(001) Sr3Al4Te9 surface in P-1 / ML-r²SCAN / predicted E_g(surface) 1.89 eV
(10-14) CsTbS2 surface in R-3m / ML-r2SCAN+rVV10 (remark: 4f levels left out) / predicted E_g(surface) 2.34 eV
(331) Rb3CrF6 surface in Fm-3m / ML-r2SCAN+U / predicted E_g(surface) 3.17 eV
(110) Ce3VCu4Te3S7 surface in Pnma / ML-r2SCAN+rVV10 / predicted E_g(surface) 0.13 eV
(100) KSm3F10 surface in Fm-3m / ML-r²SCAN (remark: 4f levels left out) / predicted E_g(surface) 7.12 eV
CuAlCr4S8 in F-43m, (110) surface / ML-r²SCAN / predicted E_g(surface) 0.69 eV
(100) scandium oxide hydroxide surface in Ccc2 / ML-r²SCAN / predicted E_g(surface) 4.59 eV
CoCd2Te2O in Cmc21, (100) surface / ML-r2SCAN+rVV10 / predicted E_g(surface) 0.63 eV
(10-11) NaLa6OsBr12 surface in R-3 / ML-r2SCAN+rVV10 / predicted E_g(surface) 0.36 eV
(101) Ba2MnO4 surface in I41/acd / ML-r2SCAN+U / predicted E_g(surface) 0.68 eV
(101) Rb2NaNiF6 surface in I4/mmm / ML-r2SCAN+U / predicted E_g(surface) 0.86 eV
(101) BiInS2 surface in Pnma / ML-r2SCAN+rVV10 / predicted E_g(surface) 0.82 eV
(10-10) BaGe2F6 surface in P-31m / ML-r2SCAN+U / predicted E_g(surface) 4.32 eV
(010) Sr2InSbO6 surface in P21/c / ML-r2SCAN+U / predicted E_g(surface) 1.65 eV
(10-2) stannic selenite surface in P21/c / ML-r²SCAN / predicted E_g(surface) 2.73 eV
(10-11) Cu5GaO4 surface in R-3m / ML-r2SCAN+U / predicted E_g(surface) 0.42 eV